Estimates for ideal, clean interfaces

| Crystal | Method | Remark | Separation work [J/m²] |
|---|---|---|---|
| LaSn$_{3}$ (110) (Pm$\bar{3}$m)/Zr$_{3}$Te (110) (I$\bar{4}$) interface | ML-r2SCAN+rVV10 | - | 2.96 |
| TiRu (100) (Pm$\bar{3}$m)/RuB$_{2}$ (110) (Pmmn) interface | ML-r2SCAN+rVV10 | - | 4.68 |
| TaSi$_{2}$ (0001) (P6$_{4}$22)/Y$_{4}$C$_{5}$ (010) (Pbam) interface | ML-r2SCAN+rVV10 | - | 3.16 |
| Pnnm PtGe2(110) on Pnma CaZrO3(010) | ML-r2SCAN+rVV10 | this method failed a lab check: work of separation | 0.86 |
| C2/m Hf2Te(001) on I41/amd YSi2(101) | ML-r2SCAN+rVV10 | - | 1.29 |
| TaSi$_{2}$ (0001) (P6$_{4}$22)/LaPt$_{2}$ (111) (Fd$\bar{3}$m) interface | ML-r2SCAN+rVV10 | - | 3.28 |
| Nb$_{3}$S$_{4}$ (10$\bar{1}$0) (P6$_{3}$/m)/LaBi (100) (Fm$\bar{3}$m) interface | ML-r2SCAN+rVV10 | - | 1.3 |
| Fm-3m LuS(100) on C2/c CaAl4O7(110) | ML-r2SCAN+rVV10 | this method failed a lab check: work of separation | 1.66 |
| W (110) (Im$\bar{3}$m)/SrF$_{2}$ (111) (Fm$\bar{3}$m) interface | ML-r2SCAN+rVV10 | this method failed a lab check: work of separation | 0.58 |
| YSe (100) (Fm$\bar{3}$m)/Pt$_{2}$Te$_{3}$ (0001) (R$\bar{3}$m) interface | ML-r2SCAN+rVV10 | - | 0.93 |
| Sr (10$\bar{1}$1) (P6$_{3}$/mmc)/Gd$_{2}$BiO$_{2}$ (001) (I4/mmm) interface | ML-r2SCAN+rVV10 | - | 2.07 |
| P63/mmc Ru(0001) on P21/m ZrTe3(10-1) | ML-r2SCAN+rVV10 | - | 2.27 |
| AuSn (0001) (P6$_{3}$/mmc)/Bi$_{2}$Te$_{2}$Se (0001) (R$\bar{3}$m) interface | ML-r2SCAN+rVV10 | this method failed a lab check: work of separation | 0.81 |
| CaTi$_{2}$O$_{4}$ (010) (Cmcm)/Hf$_{3}$Ge$_{2}$ (111) (P4/mbm) interface | ML-r2SCAN+rVV10 | - | 2.31 |
| P63/mmc La(0001) on P-6c2 BaTiSi3O9(0001) | ML-r2SCAN+rVV10 | this method failed a lab check: work of separation | 1.82 |
| NiS (10$\bar{1}$1) (R3m)/Ti$_{5}$Te$_{4}$ (110) (I4/m) interface | ML-r2SCAN+rVV10 | - | 0.95 |